Estimates, from a fitted model

For each compound: ML-estimated electrical resistivity [μΩ cm]; ML-estimated Debye temperature [kelvins]; ML-estimated formation enthalpy [eV/atom]; ML-estimated thermal conductivity κ [W/(m K)]
Ni2PTe2: 58 210 -0.29 16
VPdGe: 218 328 -0.39 4.1
GdRu<sub>3</sub>C: 97 368 -0.27 15
AuNi<sub>2</sub>Sb<sub>4</sub>: 33.0 231 -0.20 24
AgAl3Nd: 22.6 371 -0.46 35
Rh1.1Pb1.9: 73 171 -0.16 11
SrSi0.36Au3.64: 34.4 162 -0.47 22
Fm-3m CeGa: 168 232 -0.65 5.4
La<sub>3</sub>Ir: 262 144 -0.51 1.3
Nb<sub>0.5</sub>V<sub>2.5</sub>B<sub>4</sub>: 18.5 945 -0.81 64
Gd<sub>2</sub>IrAl<sub>4</sub>Ge<sub>2</sub>: 79 323 -0.82 13
YCu<sub>3</sub>B: 27.4 353 -0.26 30
Mo2Pd: 22.1 377 -0.03 39
Ca3Ce3Ge16Pd7: 85 267 -0.68 10
Al4Ge2NdPd: 57 365 -0.62 16
CeGeSbO: 331 231 -1.71 2.1
P<sub>12</sub>Ir<sub>19</sub>Tm<sub>5</sub>: 104 282 -0.81 10
P4mm GdGePt3: 100 227 -0.94 9
Co<sub>3</sub>Ga: 27.9 368 -0.17 32
NaHf<sub>2</sub>Si<sub>5</sub>: 54 417 -0.47 17
LuGeBr: 89 193 -1.32 10
AlGeMo: 125 450 -0.31 10
Dy3HoSi6Os6: 73 304 -0.71 14
ordered NdSb<sub>0.5</sub>P<sub>0.5</sub>: 59 275 -1.51 5.0
Ca<sub>5</sub>NbPb<sub>3</sub>: 157 199 -0.49 1.2
Tm<sub>0.1</sub>Yb<sub>2.9</sub>SrO<sub>0.87</sub>: 73 183 -1.24 0.9
Mo<sub>0.95</sub>Nb<sub>0.05</sub>Si<sub>2</sub>: 29.2 746 -0.45 27
W<sub>2</sub>P<sub>3</sub>: 95 486 -0.45 15
I4/mmm LaNi<sub>2</sub>As<sub>0.4</sub>P<sub>1.6</sub>: 74 393 -1.00 13
HoP<sub>2</sub>Ge<sub>2</sub>: 57 343 -0.68 15
HfSi<sub>3</sub>: 39.7 485 -0.46 26
TbV<sub>6</sub>Ge<sub>6</sub>: 120 508 -0.46 4.6